Machine-learning estimates, not calculations

[ML-r2SCAN+rVV10] rhombohedral RbErS2(0001)/tetragonal CdSnP2(110) interface: work of separation = 0.24 J/m²
[ML-r2SCAN+rVV10] cubic TbMg(100)/tetragonal BaTiO3(110) interface (remark: this method failed a lab check: work of separation): work of separation = 2.45 J/m²
[ML-r2SCAN+rVV10] cubic YN(100)/cubic Ca3PN(100) interface: work of separation = 0.96 J/m²
[ML-r2SCAN+rVV10] P6/mmm LaZn5(11-21) on P-1 Ca2V2O7(001) (remark: this method failed a lab check: work of separation): work of separation = 1.28 J/m²
[ML-r2SCAN+rVV10] cubic NbIr3(100)/hexagonal TiB2(10-12) interface: work of separation = 5.33 J/m²
[ML-r2SCAN+rVV10] cubic MgAu(110)/tetragonal Si3Ge(110) [diamond structure (100)] interface (remark: this method failed a lab check: work of separation): work of separation = 1.65 J/m²
[ML-r2SCAN+rVV10] hexagonal ZrNi3(10-11)/rhombohedral Bi(01-12) interface: work of separation = 2.65 J/m²
[ML-r2SCAN+rVV10] Fm-3m ZrC(100) on Pnnm FeSe2(010) (remark: this method failed a lab check: work of separation): work of separation = 0.92 J/m²
[ML-r2SCAN+rVV10] P6/mmm SrAg5(10-10) on P4/mmm CuAu(001): work of separation = 2.5 J/m²
[ML-r2SCAN+rVV10] Fm-3m Rh(100) on R-3m NaInSe2(10-14) (remark: this method failed a lab check: work of separation): work of separation = 2.03 J/m²
[ML-r2SCAN+rVV10] Li(110)/B-terminated rhenium diboride-type ReB2(0001) (remark: this method has passed no lab check, and failed one on pairs that react): work of separation = 2.76 J/m²
[ML-r2SCAN+rVV10] cubic Cu(100)/tetragonal NbP(101) interface: work of separation = 3.09 J/m²
[ML-r2SCAN+rVV10] cubic NaBr(100)/cubic SrSe(100) interface: work of separation = 0.25 J/m²
[ML-r2SCAN+rVV10] orthorhombic AuSn4(001)/cubic Na(110) interface: work of separation = 1.14 J/m²
[ML-r2SCAN+rVV10] Os(0001) on Nb2O5(100) (B-type pentoxide structure) (remark: this method failed a lab check: a work of adhesion's change between two substrates): work of separation = 1.54 J/m²
[ML-r2SCAN+rVV10] Cu(111)/Ti-terminated 312 MAX-type Ti3SiC2(0001) (remark: this method has passed no lab check, and failed one on pairs that react): work of separation = 4.14 J/m²